Fe6O2C in Fm-3m, (110)-oriented surface; ML-GGA-PBEsol; work function Φ 4.25 eV
Ag5Ru6C9N25O25 in C2/c; ML-r²SCAN0; total (electronic + ionic) dielectric constant 6.36
YGaO3 in Pnma, Cl-for-O substitution; ML-HSE (remark: further charges may be stable); (+1/0) donor level above the valence band 5.74 eV
V7SbO20 in P1, (1-20)-oriented surface, from the bulk band edges; ML-r²SCAN; ionization energy 8.55 eV
amorphous Sb32Mo6As54Se8; ML-r²SCAN+rVV10 (remark: a learned potential made the glass); ΔEf 0.03 eV per atom
WRu3Ga2 in P4/mmm, (112)-oriented surface; ML-r²SCAN; work function Φ 4.72 eV
BaLa2Se4 in Pnma, (010)-oriented surface; ML-RPBE; adsorption energy of atomic hydrogen at the GGA-RPBE level 0.83 eV
V5Ga2Si in I4/mcm; ML-r²SCAN; heat of formation -0.37 eV per atom
Au2Ge2S7 in P1; ML-r²SCAN+rVV10; predicted band-gap energy 1.16 eV
Si17H10AgF5N4O2 in P-1; ML-r²SCAN+rVV10; CBM effective mass 1.74 m_e
La2Al2TlSbO10 in R-3; ML-r²SCAN+U and HSE06; total (electronic + ionic) dielectric constant 22.4
Sn in Ag at 650 K; ML-r²SCAN; grain-boundary segregation free energy ΔG_seg -0.14 eV
TiO2-terminated BaTiO3(001) (cubic perovskite type)/TiAl(101) interface; ML-r²SCAN+rVV10 (remark: this method failed a lab check); work of separation 2.34 J m-2
Ba3AcRhO6 in R-3c; ML-r²SCAN; total (electronic + ionic) dielectric constant 16.8
Na4ReTc3O16 in Fm-3m; ML-PBE0; ion-clamped dielectric constant 2.57
Ba3Mg2Sb4 in C2/m; ML-HSE; predicted band-gap energy 0.00 eV
NbV3NiF22 in P-1; ML-r²SCAN+rVV10; heat of formation -2.96 eV per atom
AcOsH5 in Cmcm, temperature: 300; ML-r²SCAN; Tr(κL)/3 of the isotopically pure material at 300 K (BTE, r2SCAN functional) 6.9 W/mK
NbON in P2_1/c, Ne interstitial; an ML model of the study of a defect (r²SCAN, against HSE06's band edges) (remark: further charges may be stable); formation energy of the defect with the Fermi level at mid-gap, under growth conditions that favour it 3.88 eV
amorphous Si49Al30B17Zr4 oxynitride with 35% N; ML-r²SCAN (remark: a learned potential made the glass); static k value 6.92
RbNa2Sc3O6 in P6_3/mmc; ML-r²SCAN+rVV10; bulk elastic modulus 115 GPa
BiAlO3 in R3c, interstitial H, in the growth that favours it most; ML-r²SCAN with HSE06 band edges (remark: further charges may be stable); formation energy with the Fermi level at midgap 0.98 eV
TiVZn6CrPt7 in P-4; ML-r²SCAN; plasma frequency 2.53 eV
Au2Cd3 in R-3c; ML-r²SCAN; predicted band-gap energy 0.00 eV
BiSc6S4 in P63/mmc; ML-r²SCAN+rVV10; predicted band-gap energy 0.00 eV
VCuB3 in Cmcm; ML-r²SCAN; predicted band-gap energy 0.00 eV
V3Si/amorphous ZrO2; ML-r²SCAN (remark: a learned potential made the glass); work of separation W_sep without relaxation 3.02 J m-2
V3B2(110) [P4/mbm] on WSe2(0001) [P6_3/mmc]; ML-r²SCAN+rVV10 with HSE06 band edges (remark: this method failed a lab check); electron injection barrier 0.56 eV
GeSeCl2 in Pnna; ML-r²SCAN+rVV10; hole effective mass mp* 2.80 m_e
a-SiAlON (25.5 at.% Si, 13.2 at.% Al, 42.3 at.% O and 19 at.% N); ML-r²SCAN+rVV10 (remark: a learned potential made the glass); density (d) 2.77 g/cc
Mg2RuTiO6 in R3; ML-HSE; ion-clamped dielectric constant 5.51
Al2In3GaN6 in I-42m; ML-r²SCAN; total (electronic + ionic) dielectric constant 10.6